{"compound": "Lu4C3", "space_group": "I-43d", "system": "(111) surface, from the bulk band edges", "method": "ML-r2SCAN", "valence band maximum below the vacuum level [eV]": 3.02}
{"compound": "cubic BeAl2Se4 (111) surface", "space_group": "Fd-3m", "system": "from the bulk band edges", "method": "ML-HSE06", "valence band maximum below the vacuum level [eV]": 6.77}
{"compound": "C18H32MnN2O8As2", "space_group": "P-1", "system": "(111) surface, from the bulk band edges", "method": "ML-HSE06", "valence band maximum below the vacuum level [eV]": 5.26}
{"compound": "cubic KBaRhF6 (110) surface", "space_group": "F-43m", "system": "from the bulk band edges", "method": "ML-HSE06", "valence band maximum below the vacuum level [eV]": 7.73}